Machine-learning estimates, not calculations

## HfZrO4 [Pc], Ti incorporated on the Zr sublattice complexed with Fe incorporated on the Zr sublattice, alloy in an ordered configuration
ML-estimated HSE06 results
binding energy of the complex (Fe_Zr^1+ + Ti_Zr^1+ -> (Fe_Zr–Ti_Zr)^2+, positive means attraction): 0.06 eV